According to ML-r²SCAN with HSE06's shift, a-Zn0.41Ga0.33Sn0.17W0.09O1.515 (remark: a learned potential made the glass; this method failed a lab check) has an estimated optical gap E_opt from Tauc extrapolation of 3.24 eV.
According to ML-r²SCAN+rVV10 with HSE06 band edges, the tetragonal YSi2(001)/Cu2ZnSiTe4(001) contact (remark: this method failed a lab check) has an electron barrier height of 0.43 eV.
According to ML-r²SCAN and PBEsol+U, Cr2 Mn1 Se4 (space group C2/m) has an optical permittivity ε_opt of 13.8.
At the ML-r2SCAN level, PdSn on Cd2SeTe(001) shows an energy per unit interface area of 0.76 J/m2.
At the ML-r²SCAN and PBEsol+U level, Au1 Bi1 In2 O8 (space group Cmmm) shows a static k value of 17.1.
According to ML-HSE06+SOC, Al0.3125Ga0.6875As0.6875Sb0.3125/InP on InAs(001) (remark: this method failed a lab check) has a band offset CBM(InP) − CBM(Al0.3125Ga0.6875As0.6875Sb0.3125) of -0.17 eV.
At the ML-PBEsol level, a C2 Cr1 Mn1(110) slab (space group P4/mmm) shows a work function of 4.57 eV.
According to ML-r2SCAN, O7 Sn2 V2 (space group P21/c) has a shear modulus of 24.2 GPa.